Estimated by a model fitted to DFT

Formula, Method, Remark, Work of separation [J/m²]
Pnma PdSi(111) on a Pnma Pt2Ge3(100) substrate, estimated r2SCAN+rVV10, -, 2.84
P6/mmm SrAg5(11-21) on a Pmmn Cu3Sn(100) substrate, estimated r2SCAN+rVV10, -, 2.04
P-6m2 ZrTe(10-11) on an I-43m Pd16S7(110) substrate, estimated r2SCAN+rVV10, -, 3.17
Fm-3m Cs2ZrCl6(100) on an Ia-3 In2O3(100) substrate, estimated r2SCAN+rVV10, -, 0.44
I-42d AgGaTe2(110) on a Fm-3m KCl(110) substrate, estimated r2SCAN+rVV10, -, 0.43
Pm-3m ZrRu(111) on P2/c GdTaO4(010), estimated r2SCAN+rVV10, this method failed a lab check: work of separation, 1.82
R-3m KErS2(10-14) on a Pna2_1 BiInO3(110) substrate, estimated r2SCAN+rVV10, -, 0.84
Pm-3m HoTl(100) on a F-43m InAs(110) substrate, estimated r2SCAN+rVV10, this method failed a lab check: work of separation, 1.99